Estimated by a model fitted to DFT

a film of RbDyS2(11-20) on barium hexafluorostannate (01-12) was studied in estimated r2SCAN+rVV10, where its work of separation equals 0.78 J/m².
a film of zinc selenide (110) on potassium iodide (110) was studied in estimated r2SCAN+rVV10, where its work of separation equals 0.28 J/m².
a film of CaCd2Sb2(01-11) on magnesium hydride (110) was studied in estimated r2SCAN+rVV10, where its work of separation equals 0.36 J/m².
Within estimated r2SCAN+rVV10, Pm-3m NdZn(110) on Im-3m Ir3Ge7(110) is found to have a work of separation of 2.65 J/m².
CoAl(110) on W-ended W2B(001) (CuAl2 structure) was studied in estimated r2SCAN+rVV10 (remark: this method has passed no lab check, and failed one on pairs that react), where its work of separation equals 5.12 J/m².
Within estimated r2SCAN+rVV10, Pm-3n Cr3Si(111) on Fm-3m NaF(100) (remark: this method failed a lab check: work of separation) is found to have a work of separation of 0.93 J/m².
P21/m HfTe3(001) on P6/mmm BaAg5(0001) was studied in estimated r2SCAN+rVV10, where its work of separation equals 1.08 J/m².
Within estimated r2SCAN+rVV10, a film of diplatinum silicide (112) on nickel monoboride (010) is found to have a work of separation of 2.71 J/m².
Within estimated r2SCAN+rVV10, Pm-3m SrTiO3(110) on Fd-3m La2Hf2O7(110) is found to have a work of separation of 0.79 J/m².
Fm-3m HoN(100) on P4/mmm K2PdCl4(001) was studied in estimated r2SCAN+rVV10, where its work of separation equals 0.48 J/m².
a film of calcium(100) on Pt2B(0001) was studied in estimated r2SCAN+rVV10, where its work of separation equals 2.94 J/m².
Within estimated r2SCAN+rVV10, a film of Sr2PdO3(101) on La2GeI2(0001) is found to have a work of separation of 0.45 J/m².